Machine-learning estimates, not calculations

According to surrogate HSE06, the N_O-O_i complex in Hf0.5Zr0.5O2 in hafnia's polar orthorhombic form, with Hf and Zr in alternate (001) planes has a neutral-state association energy of 1.3 eV.

According to ML-HSE06, tantalum in place of one indium atom next to a gallium interstitial in InGaZnO4 in P2/m (an ordered alloy) has a complex binding energy for total charge +2 of -0.28 eV.

According to surrogate HSE06, Bi on Si's site next to interstitial O in 4H-SiC in P63mc has a fixed-charge binding energy (q = +1) of 0.09 eV.

According to estimated HSE06, Sn_int(+2) in LaAlO3 (rhombohedral) has a migration barrier of 1.53 eV.

At the ML-estimated HSE06 level, the Hf_B-Hf_B pair in h-BN (remark: shallow levels aren't counted) shows a thermodynamic charge transition level (+1/0) from the valence band of 3.26 eV.

According to ML-predicted HSE06, the V_Ga defect and interstitial Be side by side in wurtzite GaN in P63mc has a binding energy (positive if they attract) (v_Ga(-1) + Be_i(+2) → v_Ga–Be_i(+1)) of 3.5 eV.

At the ML-predicted HSE06 level, a F_i interstitial next to an extra, interstitial iron atom in polar orthorhombic HfO2 shows a binding energy (positive if they attract) (F_i(-1) + Fe_i(+1) → F_i–Fe_i(0)) of 0.44 eV.

At the ML-HSE06 level, Zr occupying one La site immediately neighbouring Sn occupying one La site in A-type La2O3 (remark: shallow levels aren't counted) shows a thermodynamic 0/-2 level above the valence band of 4.71 eV.

At the ML-estimated HSE06 level, one Si atom in place of a host N atom paired with Ag at a site normally held by Si at nearest-neighbour distance in β-Si3N4 in P63/m (remark: shallow levels aren't counted) shows a ε(0/-1) referenced to the valence band edge of 3.04 eV.

According to ML-predicted HSE06, Na replacing an Y atom next to a Fe interstitial in bixbyite Y2O3 (remark: shallow levels aren't counted) has a -1/-2 level relative to the VBM of 4.57 eV.

At the ML-estimated HSE06 level, In occupying one Ti site and one I atom in place of a host O atom side by side in tetragonal SrTiO3 shows a reaction energy gain for I_O(+1) + In_Ti(-1) → I_O–In_Ti(0) of 0.04 eV.

At the surrogate HSE06 level, a substitutional boron atom paired with an interstitial vanadium atom in diamond cubic silicon shows a binding energy (B_Si⁻¹ + vanadium_i⁺² ⇌ (B_Si-vanadium_i)⁺¹, energy released on pairing) of 0.96 eV.

At the ML-predicted HSE06 level, As_Zn with a neighbouring V_Zn in charge state -1 in ZnO in P63mc (wurtzite) shows a hopping barrier for long-range diffusion of 1.97 eV.

According to ML-predicted HSE06, S occupying one As site in the first coordination shell of the Zr_Al substitutional defect in cubic AlAs has an energy lowering upon pairing, S_As(+1) + Zr_Al(-1) → S_As–Zr_Al(0) of 0.96 eV.

At the surrogate HSE06 level, the Cr_i-N_i pair in zinc-blende InP shows a binding energy (positive if they attract) (Cr_i(+1) + N_i(-1) → Cr_i–N_i(0)) of 1.24 eV.

At the surrogate HSE06 level, Mo at an Al site next to a Si_Al substitution in theta-Al2O3 shows a stabilization energy of the pair in Mo_Al(+1) + Si_Al(+1) → Mo_Al–Si_Al(+2) of -0.43 eV.